Surrogate-model predictions

Crystal; Functional; Remark; Work of separation per unit area [J/m²]
I4/mmm Y2BiO2(001) on Pnma CaZrO3(100); surrogate r2SCAN+rVV10; this method failed a lab check: work of separation; 1.5
chalcopyrite CuBS2(101) deposited on ferroelectric orthorhombic HfO2(100); surrogate r2SCAN+rVV10; -; 0.9